Formula & Space group & Functional & Hole effective mass m$_p$* [m0] \\
\hline
Ba$_3$V$_2$O$_7$ & I4/mmm & ML-r2SCAN+U & 3.4 \\
Rb$_2$Si$_2$S$_5$ & C2/c & ML-r2SCAN+rVV10 & 5.1 \\
Ba2NiTeO6 & P21/c & ML-r2SCAN+U & 2.52 \\
Ba(NH$_3$)(AlH$_4$)$_2$ & Pnma & ML-r2SCAN & 2.34 \\
Na$_3$CuGeTe$_4$ & P2$_1$/c & ML-r2SCAN+rVV10 & 0.98 \\
C$_{17}$H$_{15}$CdNbO$_6$ & C2/c & ML-r2SCAN+rVV10 & 7.1 \\
FeAuSe$_2$ & Pna2$_1$ & ML-r2SCAN & 1.42 \\
K$_2$Zn$_2$Se$_2$S & C2/m & ML-r2SCAN+rVV10 & 0.93 \\
ScUFe$_2$P$_2$O$_{12}$ & P2$_1$/c & ML-r2SCAN+U & 27.6 \\
Tl$_2$PtS$_2$ & Pbam & ML-r2SCAN & 0.49 \\
Ca$_2$Y$_4$NbO$_9$ & I4/m & ML-r2SCAN & 7.6 \\
Pt(NH$_3$)$_2$Cl$_2$ & Pc & ML-r2SCAN+rVV10 & 1.63 \\